Q: What does ML-r²SCAN+U give for LaMn2CuPO7 (P2_1/c, No. 14)?
A: The bulk modulus of elasticity is 106 GPa.

Q: What does ML-r²SCAN give for MgRhSn (F-43m)?
A: The bulk modulus of elasticity is 100 GPa.

Task: estimate the ML-r²SCAN result for Ti15Mn12Ga5Fe4Pt (Pnc2, No. 30).
Answer: bulk modulus of elasticity 108 GPa

Q: What does ML-r²SCAN give for Y3RhGa3Be2 (P6_3/mmc, No. 194)?
A: The bulk modulus of elasticity is 89 GPa.

Q: What does ML-r²SCAN+U give for Ca3BiSb2O6 (C2/m, No. 12)?
A: The bulk modulus of elasticity is 79 GPa.

Q: What does ML-r²SCAN give for Pr4C2SbS (P-6m2, No. 187)?
A: The bulk modulus of elasticity is 82 GPa.

Task: estimate the ML-r²SCAN result for Ti2Fe2C3 (C2/m).
Answer: bulk modulus of elasticity 199 GPa

Task: estimate the ML-r²SCAN+rVV10 result for B10H8TcN14 (P-1).
Answer: bulk modulus of elasticity 25 GPa

Q: What does ML-r²SCAN give for Sc3Ni8In (R3m, No. 160)?
A: The bulk modulus of elasticity is 157 GPa.

Task: estimate the ML-r²SCAN result for SrCuGe3 (I4mm, No. 107).
Answer: bulk modulus of elasticity 71 GPa

Task: estimate the ML-r²SCAN result for Y12Hf8N5 (F-43m, No. 216).
Answer: bulk modulus of elasticity 90 GPa

Task: estimate the ML-r²SCAN result for La4Fe5Ag2Ir5 (Cmmm, No. 65).
Answer: bulk modulus of elasticity 122 GPa

Q: What does ML-r²SCAN+U give for SrCa3Mn8O16 (P2_1/m, No. 11)?
A: The bulk modulus of elasticity is 133 GPa.

Q: What does ML-r²SCAN+U give for CuCo2SbO6 (R3, No. 146)?
A: The bulk modulus of elasticity is 186 GPa.

Task: estimate the ML-r²SCAN result for ErIrAs (Pnma, No. 62).
Answer: bulk modulus of elasticity 154 GPa

Task: estimate the ML-r²SCAN result for SrAu2Ge (P6_3/mmc, No. 194).
Answer: bulk modulus of elasticity 58 GPa